formula	symmetry	system	method	result
cubic SrHg(110) on a cubic FeNi₃(100) substrate	-	-	ML-r2SCAN+rVV10	contact potential across the interface -1.86 eV
orthorhombic V₂TiPr₉O₁₈	Cmc2₁	-	ML-r2SCAN+U	centroid of the phonon DOS 302 1/cm
orthorhombic K₈Sb₂Se	Immm	-	ML-r²SCAN	C33 24 GPa
triclinic Ta₃In₇Se₁₈	P1	neutral selenium monovacancy	ML-r²SCAN	ΔM_tot per vacancy 0.002 Bohr magnetons
Sn3GeBi4O14	C2/c	-	ML-HSE06, of the electrons alone, at long wavelengths	birefringence 0.037
orthorhombic Mn₂MgBa₆S₆F₆	P2₁2₁2₁	-	ML-r2SCAN + SOC	SOC-induced spin-splitting parameter α (conduction band) 0.0740 eV Å
cubic ordered Mg₀.₇₅Zn₀.₂₅	Pm3̄m	-	ML-r²SCAN	imaginary part of the interband dielectric function at 1 eV 54.3
tetragonal ZnRbPS₄	I4̄	-	ML-r2SCAN+rVV10	m_dh* 3.77 m0